Rough figures, taken from calculations and perturbed at random

Compound	Case	Functional	Result
MgO	interstitial Co diffusion, charge state +1, unpaired electrons: 2	approximate r²SCAN	migration barrier (in all three dimensions) 0.5 eV
zinc-blende BN	interstitial Fe diffusion, charge state 0, unpaired electrons: 2	approximate r²SCAN	migration barrier (in all three dimensions) 1.19 eV
zircon-type ZrSiO₄	interstitial Li diffusion, charge state +1	approximate r²SCAN	migration barrier (along [0 0 1]) 0.1 eV
zinc-blende BAs	interstitial Al diffusion, charge state +3	approximate r²SCAN	migration barrier (in all three dimensions) 2.46 eV